Estimates, from a fitted model

ML-estimated elastic constant C12 [GPa]:
V2Mn2DyC | 80
OZrV | 120
Y0.2Nb3.8O6.91 | 110
RuPt13 | 220
SiC0.95B0.05 | 120
Ba2Cd2CuF10 | 42
La2Al9NiGe2 | 55
KI0.55Br0.45 [Fm-3m] | 5.6